Machine-learning estimates, not calculations

{"formula": "Ir4Si5 (001) (P2_1/m) on Co2FeAl (111) (Fm-3m)", "xc": "estimated r2SCAN+rVV10", "work of separation [J/m²]": 4.57}